Estimated by a model fitted to DFT

Within surrogate r2SCAN+rVV10, the MgCu2-type HfMo2(100)/tetragonal Sr4P2O(001) interface (remark: this method failed a lab check: work of separation) is found to have an interfacial work of separation of 2 J/m2. Within surrogate r2SCAN+rVV10, the tetragonal WSi2(110)/monoclinic As2Te3(001) interface (remark: this method failed a lab check: work of separation) is found to have an interfacial work of separation of 1.4 J/m2. Within surrogate r2SCAN+rVV10, Pnma NiGe(101) on Im-3m Li(110) is found to have an interfacial work of separation of 2.1 J/m2. Within surrogate r2SCAN+rVV10, the TiSi2(001) (Cmcm)/cubic TaN(100) interface is found to have an interfacial work of separation of 2.3 J/m2.